ML estimates for materials that may not exist

crystal & space group & case & functional & remark & result \\
\hline
orthorhombic O$_3$ThTi & Pnma & - & ML-GW (G0W0 from HSE06) & - & predicted bandgap 1.8 eV \\
amorphous ZrO$_2$ with a Zr$_3$Au metal gate & - & - & ML-r²SCAN & a learned potential made the glass & unrelaxed work of separation 3.8 J/m² \\
amorphous TbLaO$_3$/GaN interface & - & - & ML-r2SCAN with hybrid band edges & a learned potential made the glass; this method failed a lab check; 4f levels left out & conduction band offset (CBO, barrier for electrons) 1.5 eV \\
amorphous N84Nb16 oxide & - & - & ML-r²SCAN & a learned potential made the glass & zero-frequency dielectric constant 10 \\
Cu & - & isolated Ni solute atom & ML-r²SCAN & - & enthalpy of dissolution of the solute from its elemental form 0.1 eV \\
Na2MnSiO4 & Pc & - & ML-r2SCAN+U & - & predicted bandgap 3.0 eV \\
trigonal Mo$_7$S$_{30}$SeTi$_{14}$Zr$_2$ & P31m & - & ML-r²SCAN & - & predicted bandgap 0.0 eV \\
rhombohedral AsRbSeZr & R3m & - & ML-r²SCAN & - & bulk modulus B$_0$ 49 GPa \\